Estimates for ideal, clean interfaces

Formula	Theory	Remark	Work of separation (WoS) [J m-2]
MnIr (110) on top of YGe3 (010)	ML-r2SCAN+rVV10	-	3.6
YGe (001) on top of ThN (111)	ML-r2SCAN+rVV10	-	1.9
V2B3 (010) on top of ZnGeP2 (100)	ML-r2SCAN+rVV10	this method failed a lab check: work of separation	2.8
PdSb2 (111) on top of RuTe2 (111)	ML-r2SCAN+rVV10	this method failed a lab check: work of separation	1.9
Na2Se (111) on top of RuAl2 (101)	ML-r2SCAN+rVV10	-	0.5
Pm-3m RuAl(111) on R-3m RbLaS2(0001)	ML-r2SCAN+rVV10	this method failed a lab check: work of separation	0.5
AlAs (111)A on top of LiRhO2 (0001)	ML-r2SCAN+rVV10	-	0.5
C2/m Hf2Te(001) on P63/mmc NbSe2(0001)	ML-r2SCAN+rVV10	-	1
VTc (100) on top of AuI (001)	ML-r2SCAN+rVV10	this method failed a lab check: work of separation	1.5
RuAl (110) on top of AlGaAs2 (112) [zincblende (110)]	ML-r2SCAN+rVV10	this method failed a lab check: work of separation	2.2
DyH2 (110) on top of ScNbO4 (110)	ML-r2SCAN+rVV10	this method failed a lab check: work of separation	2.2
AlInN2 (010) [wurtzite (10-10)] on top of TlBr (110)	ML-r2SCAN+rVV10	-	1.3
SrSb2O6 (11-20) on top of SrCaSn (100)	ML-r2SCAN+rVV10	-	2.1
SrTl (111) on top of Fe3Al2Si4 (010)	ML-r2SCAN+rVV10	-	1.9
P63/mcm Nb5N6(10-12) on Pnma Ca2GeO4(100)	ML-r2SCAN+rVV10	this method failed a lab check: work of separation	1.5
I4/mmm Y2BiO2(001) on I41/a CaZnF4(001)	ML-r2SCAN+rVV10	this method failed a lab check: work of separation	2.6
Pm-3m ScPt3(100) on P63mc MoN(10-10)	ML-r2SCAN+rVV10	-	3.9
Pm (0001) on top of NbTe2 (20-1)	ML-r2SCAN+rVV10	-	2.2
Pnma NiGe(001) on P-3m1 Pr2O2Se(0001)	ML-r2SCAN+rVV10	this method failed a lab check: work of separation	1.1
TaN (10-11) (P-6m2) on top of Rh2P (110)	ML-r2SCAN+rVV10	-	4
Ru4Si3 (001) on top of BaO (100)	ML-r2SCAN+rVV10	this method failed a lab check: work of separation	1.7
Co2FeAl (111) on top of CaMg2Bi2 (0001)	ML-r2SCAN+rVV10	this method failed a lab check: work of separation	2.2
SmRh (110) on top of Nb6C5 (11-1)	ML-r2SCAN+rVV10	-	3.1
Pa (110) on top of trigonal SiO2 (10-10)	ML-r2SCAN+rVV10	this method failed a lab check: work of separation	3.6